Estimates for ideal, clean interfaces

WP2(010) with a TiSe2(0001) overlayer was studied in ML-predicted r2SCAN+rVV10, where its ideal work of separation (W_sep) equals 0.32 J m⁻².
YNiBi(100) with a TaC(100) overlayer was studied in ML-predicted r2SCAN+rVV10 (remark: this method failed a lab check: work of separation), where its ideal work of separation (W_sep) equals 1.84 J m⁻².
LuPO4(110) with a BaMoO3(100) overlayer was studied in ML-predicted r2SCAN+rVV10 (remark: this method failed a lab check: work of separation), where its ideal work of separation (W_sep) equals 0.95 J m⁻².
Within ML-predicted r2SCAN+rVV10, Pm-3m HoRh(100) on R-3m GaGeTe(0001) (remark: this method failed a lab check: work of separation) is found to have an ideal work of separation (W_sep) of 1.56 J m⁻².